Machine-learning estimates, not calculations

alpha-quartz SiO2 (space group P3_221), (V_Si + Fe_Si) complex by estimated HSE06 (remark: shallow levels aren't counted) → (0/−) acceptor level above the valence band 2.37 eV
C (space group Fd-3m), Ga on C's site next to Ti on C's site by ML-HSE06 (remark: shallow levels aren't counted) → (2+/+) double donor level above the valence band 0.19 eV
WS2 (space group P6_3/mmc), Li hopping between interstitial positions, bulk 2H, 1+ charge state by ML-r²SCAN → migration barrier 0.62 eV
ZrHfO4 (space group Pc), (W_Hf + Mg_Zr) complex, ordered alloy phase by ML-HSE06 (remark: shallow levels aren't counted) → (2−/3−) triple acceptor level below the conduction band 0.58 eV
beta-Si3N4, (Ca_Si + C_N) complex by ML-HSE06 (remark: shallow levels aren't counted) → (+/0) donor level above the valence band 1.42 eV
zinc-blende InP (space group F-43m), Cl on P's site next to Si on In's site by ML-HSE06 (remark: shallow levels aren't counted) → (3+/+) transition level above the valence band 0.6 eV
monoclinic ZrO2 (space group P2_1/c), (Ta_Zr + Al_Zr) complex by ML-HSE06 (remark: shallow levels aren't counted) → (+/0) donor level above the valence band 0.71 eV
La2O3 (space group P-3m1), I hopping between interstitial positions, hexagonal, 1+ charge state by ML-r²SCAN → migration barrier 1.01 eV
GaN, (Ba_Ga + As_N) complex by surrogate HSE06 (remark: shallow levels aren't counted) → (0/−) acceptor level above the valence band 1.56 eV
InGaZnO4 (space group P2/m), P on Ga's site next to a vacancy of In, an ordered alloy by ML-HSE06 (remark: shallow levels aren't counted) → (0/−) acceptor level above the valence band 1.07 eV
HfO2 (space group Pca2_1), Te hopping between interstitial positions, polar orthorhombic, 6+ charge state by ML-r²SCAN → migration barrier 2.65 eV
alpha-Al2O3 (space group R-3c), K on Al's site next to Mo on Al's site by surrogate HSE06 → association energy (K_Al^2- + Mo_Al^0 → (K_Al-Mo_Al)^2-, energy released on pairing) 0.31 eV
rutile SnO2, (C_i + Mg_Sn) complex by ML-HSE06 → association energy (Mg_Sn^2- + C_i^4+ → (Mg_Sn-C_i)^2+, energy released on pairing) 4.93 eV
3C-SiC (space group F-43m), Be on C's site next to P on Si's site by ML-HSE06 → association energy (neutral defects, energy released on pairing) 2.98 eV
BN (space group P6_3/mmc), Al hopping between interstitial positions, hexagonal, 1- charge state by ML-predicted r²SCAN → migration barrier 0.38 eV
ZnO, vanadium interstitial defect neighboring a Ga dopant on a Zn site by ML-predicted HSE06 → association energy (Ga_Zn^+ + vanadium_i^2+ → (Ga_Zn-vanadium_i)^3+, energy released on pairing) -1.06 eV
Ge, (Fe_i + C_Ge) complex by ML-predicted HSE06 → association energy (C_Ge^0 + Fe_i^0 → (C_Ge-Fe_i)^0, energy released on pairing) 0.11 eV
wurtzite AlN (space group P63mc), Fe on Al's site next to Sc on Al's site by ML-predicted HSE06 (remark: shallow levels aren't counted) → (0/−) acceptor level below the conduction band 2.31 eV
ZrSiO4 (space group I4_1/amd), (C_O + Al_Si) complex by estimated HSE06 → association energy (Al_Si^- + C_O^0 → (Al_Si-C_O)^-, energy released on pairing) -0.03 eV
BeO (space group P6_3mc), Pt hopping between interstitial positions, wurtzite, 1+ charge state by ML-predicted r²SCAN → migration barrier 1.04 eV
rutile GeO2 (space group P4_2/mnm), (Li_i + Zn_Ge) complex by ML-estimated HSE06 → association energy (neutral defects, energy released on pairing) 3.78 eV
CdTe, migration of the O_Te–V_Te pair, neutral charge state by estimated r²SCAN → migration barrier 1.69 eV
β-Ga2O3 (space group C2/m), interstitial F next to interstitial K by ML-HSE06 (remark: shallow levels aren't counted) → (+/0) donor level below the conduction band 3.28 eV
zinc-blende AlAs (space group F-43m), Ga on Al's site next to a vacancy of Al by ML-predicted HSE06 → association energy (Ga_Al^0 + V_Al^- → (Ga_Al-V_Al)^-, energy released on pairing) 0.1 eV